Estimates for ideal, clean interfaces

| Compound | Functional | Remark | Ideal work of separation [J/m²] |
|---|---|---|---|
| YPt$_3$(111) (Pm-3m) deposited on Al$_4$C$_3$(0001) (R-3m) | estimated r²SCAN+rVV10 | this method failed a lab check: work of separation | 1.74 |
| P63/mmc GaS(0001) on P63/mmc MoSe2(0001) | estimated r²SCAN+rVV10 | - | 0.26 |
| NiSi$_3$P$_4$(100) (I-42m) deposited on GeAsSe(001) (Pnna) | estimated r²SCAN+rVV10 | - | 0.23 |
| Pt$_2$Si$_3$(0001) (P6$_3$/mmc) deposited on SmRh(110) (Pm-3m) | estimated r²SCAN+rVV10 | - | 3.01 |
| Re(0001) (P6$_3$/mmc) deposited on AlAs(111)B (F-43m) | estimated r²SCAN+rVV10 | this method failed a lab check: work of separation | 2.85 |
| Ti$_2$InN(0001) (P6$_3$/mmc) deposited on GaN(10-10) (P6$_3$mc) | estimated r²SCAN+rVV10 | this method failed a lab check: work of separation | 3.93 |
| Na(110) (Im-3m) deposited on Co$_2$FeGa(100) (Fm-3m) | estimated r²SCAN+rVV10 | - | 1.6 |
| CoSn(20-21) (P6/mmm) deposited on TiSi(210) (Pnma) | estimated r²SCAN+rVV10 | - | 2.57 |
| Hf$_3$Ge$_2$(100) (P4/mbm) deposited on OsAl$_2$(001) (I4/mmm) | estimated r²SCAN+rVV10 | this method failed a lab check: work of separation | 3.15 |
| Mo(110)–MgCO$_3$(10−14) (calcite type) interface | estimated r²SCAN+rVV10 | this method failed a lab check: a work of adhesion's change between two substrates | 0.75 |
| Ti$_2$AlC(0001) (P6$_3$/mmc) deposited on SrTiO$_3$(100) (Pm-3m) | estimated r²SCAN+rVV10 | this method failed a lab check: work of separation | 3.25 |
| ThRh$_3$(111) (Pm-3m) deposited on Ti$_2$O(0001) (P-3m1) | estimated r²SCAN+rVV10 | - | 5.26 |
| Zn$_3$P$_2$(001) (P4$_2$/nmc) deposited on CuBr(100) (F-43m) | estimated r²SCAN+rVV10 | - | 1.28 |
| PrH$_2$(110) (Fm-3m) deposited on InSb(100) (F-43m) | estimated r²SCAN+rVV10 | this method failed a lab check: work of separation | 1.21 |
| V$_2$GaC(10-10) (P6$_3$/mmc) deposited on Na(110) (Im-3m) | estimated r²SCAN+rVV10 | - | 0.94 |
| La(0001) (P6$_3$/mmc) deposited on TaIr$_3$(110) (Pm-3m) | estimated r²SCAN+rVV10 | - | 4.48 |
| BiCuS$_2$(001) (Pnma) deposited on CaH$_2$(011) (Pnma) | estimated r²SCAN+rVV10 | - | 1.17 |
| Ta(110)–TaN-ended Ta$_2$N(11−21) (ε-Fe2N type) interface | estimated r²SCAN+rVV10 | this method has passed no lab check, and failed one on pairs that react | 4.59 |
| P-4m2 AlGaAs2(112) [zincblende (110)] on Aem2 Bi2TeO5(100) | estimated r²SCAN+rVV10 | - | 0.59 |
| Rb$_2$HgO$_2$(001) (I4/mmm) deposited on RbDyO$_2$(0001) (R-3m) | estimated r²SCAN+rVV10 | - | 0.42 |
| Sc$_2$C(0001) (P-3m1) deposited on LuRh$_2$(111) (Fd-3m) | estimated r²SCAN+rVV10 | - | 3.81 |
| BaF$_2$(111) (Fm-3m) deposited on TlCl(110) (Pm-3m) | estimated r²SCAN+rVV10 | - | 0.39 |
| Ag(100) (Fm-3m) deposited on PtSn(10-10) (P6$_3$/mmc) | estimated r²SCAN+rVV10 | - | 1.63 |
| Fe(100) (Im-3m) deposited on NaI(100) (Fm-3m) | estimated r²SCAN+rVV10 | this method failed a lab check: work of separation | 0.43 |
| Be(0001) (P6$_3$/mmc) deposited on ScPt$_3$(110) (Pm-3m) | estimated r²SCAN+rVV10 | - | 4.52 |
| TiAl(101) on CdF2(111) (fluorite structure) | estimated r²SCAN+rVV10 | this method failed a lab check: a work of adhesion's change between two substrates | 1.93 |
| B$_6$O(0001) (R-3m) deposited on PdF$_4$(010) (Fdd2) | estimated r²SCAN+rVV10 | - | 6.97 |
| In(001) (I4/mmm) deposited on BaH$_2$(001) (Pnma) | estimated r²SCAN+rVV10 | this method failed a lab check: work of separation | 0.7 |
| Ag$_2$F(10-10) (P-3m1) deposited on MgI$_2$(0001) (P-3m1) | estimated r²SCAN+rVV10 | this method failed a lab check: work of separation | 0.36 |